Neural-network predictions (not simulated directly)

At the ML-r2SCAN+rVV10, without spin-orbit coupling, averaged at 300 K, over all directions level, Rb2AgYCl6 (Fm-3m) shows a mean hole mass of 1.13 mₑ. At the ML-r2SCAN+rVV10 level, Cs3Gd3Y4Te12 (P21/m) shows a hole mass of 0.62 m_e. At the ML-r2SCAN+U level, MgMnO(PO4) (Cc) shows a hole mass of 3.21 m_e. At the ML-r2SCAN+rVV10 level, RbYSnS3 (Cmcm) shows a hole mass of 0.70 m_e.